Calculated results with some random noise added

approximate HSE06 run on SnO2 (P42/mnm), Ti migration by the vacancy mechanism, rutile, on Sn's site, paired with a vacancy of Sn, charge -4 finished: activation energy for migration (along [0 0 1]) = 3.18 eV
approximate HSE06 run on β-Ga2O3, nearest-neighbor pair of Mg replacing a Ga atom and a Ge_Ga substitution finished: binding energy, neutral complex from neutral partners = 3.9 eV
approximate HSE06 run on cubic ZnTe, Cl on Te's site next to a vacancy of Te (remark: the host may rearrange around Cl_Te–v_Te(-1); the host may rearrange around Cl_Te(-1); v_Te can rearrange into a lower defect) finished: binding energy (positive if they attract) (Cl_Te(-1) + v_Te(0) → Cl_Te–v_Te(-1)) = 1.46 eV
approximate r2SCAN run on fcc Cu, vacancy-mediated Ge_Cu (V_Cu partner) finished: rate-limiting migration barrier (in all three dimensions) = 0.77 eV
approximate r2SCAN run on bulk hexagonal BN, As_i in charge state -1 finished: migration barrier (within the (0 0 1) plane) = 0.26 eV
approximate HSE06 run on θ-Al2O3 (C2/m), N on O's site next to a vacancy of Al (remark: N_O–v_Al(+2) can rearrange into a lower defect; N_O–v_Al can rearrange into a lower defect) finished: transition level above valence band (+3/+2) = 1.77 eV
approximate HSE06 run on wurtzite GaN, empty Ga lattice site immediately neighbouring substitutional B on the Ga site (remark: B_Ga–v_Ga can rearrange into a lower defect) finished: fixed-charge binding energy (q = -1) = 0.63 eV
approximate r2SCAN run on ZnO (P63mc), diffusing Mo interstitials carrying total charge +4, wurtzite, unpaired electrons: 2 (remark: In r2SCAN a form with the displaced host atom further from the guest, or the host further rearranged, lies up to 0.8 eV below the lowest compact form) finished: hopping barrier for long-range diffusion (within the (0 0 1) plane) = 0.7 eV
approximate HSE06 run on m-HfO2, In on Hf's site next to In on Hf's site finished: neutral complex dissociation energy = 1.27 eV
approximate HSE06 run on low quartz (SiO2), Ga on Si's site next to interstitial Li (remark: Ga_Si–Li_i(-2) can rearrange into a lower defect; the host may rearrange around Ga_Si–Li_i(-2); some electrons of Ga_Si–Li_i(-2) may be the host's own; Ga_Si–Li_i can rearrange into a lower defect) finished: transition level above valence band (0/-2) = 7.85 eV
approximate HSE06 run on orthorhombic YF3, diffusing Au interstitials, q = -1 finished: rate-limiting migration barrier (in all three dimensions) = 0.5 eV
approximate HSE06 run on HfSiO4 (I41/amd), Si_Hf-Si_Hf complex finished: (+1/0) level measured from the valence band maximum = 1.4 eV